Neural-network predictions (not first-principles results):

* CuBe15S16 (space group I-42m), (001) facet: ML-RPBE RPBE ΔE_ads(*O) 0.97 eV
* VH2/H-terminated diamond (001) stack: ML-r2SCAN with HSE06 band edges (remark: this method failed a lab check) n-type Schottky barrier 4.91 eV
* amorphous Si53Al47 oxide: ML-DFT (r2SCAN) (remark: a learned potential made the glass) zero-frequency dielectric constant 5.46
* KTiW2Si6N12 (space group P-62m): ML-DFT (r2SCAN) modulus of rigidity (G) 57 GPa
* KRb3Tl3H2Cl7 (space group C2/m): ML-r2SCAN+rVV10 mh 3.4 m0
* TiVW (space group Cmcm): ML-DFT (r2SCAN) E_f -0.03 eV/atom
* KPaVO4 (space group Imma): ML-r2SCAN+U mh 12.1 m0
* Sc17Ir6WO36 (space group P1): ML-hybrid DFT (HSE06) predicted electronic band gap 1.88 eV
* Pt3Zn/Si (110) stack: ML-DFT (r2SCAN) interfacial energy -1.89 J/m^2
* a-(Y2O3)0.613(MgO)0.274(SiO2)0.113: ML-hybrid DFT (HSE06) (remark: a learned potential made the glass) predicted energy gap including band tails 4.89 eV
* WSi2N4 monolayer on a PdTe2 electrode: ML-r2SCAN+rVV10 with HSE06 band edges (remark: this method failed a lab check) n-type Schottky barrier 1.73 eV
* Ba2La3Ru2Nb2O15 (space group P-3c1): ML-hybrid DFT (HSE06) predicted electronic band gap 1.28 eV